Output of a DFT surrogate for known or invented materials:

Compound, Space group, System, Functional, Result
Na5Cr5S4O22, P63/mmc, -, ML-r2SCAN+U and HSE06, ion-clamped dielectric constant 2.93
Hf, P63/mmc, single barium impurity atom, ML-r²SCAN, E_sol relative to the pure solute element 3.07 eV